crystal; space group; method; remark; result
Pb(001)/LaScO3(001); -; ML-r2SCAN+rVV10 with HSE06 band edges; -; Schottky barrier to the conduction band 2.51 eV
amorphous Si11.9P11.9Zn11.2O64.9; -; ML-r2SCAN+rVV10; a learned potential made the glass; formation energy per atom (E_form) -2.45 eV atom⁻¹
amorphous SiO2/HfO2 stack with an oxide layer whose cations are 50% tungsten and 50% zirconium; -; ML-r2SCAN; "a learned potential made the glass; this method failed a lab check; the HfO2 is largely crystalline"; ΔVth -0.150 V
GaAlS3 (001) surface; Pnma, No. 62; ML-r2SCAN+rVV10; -; ionization potential (IP) 6.76 eV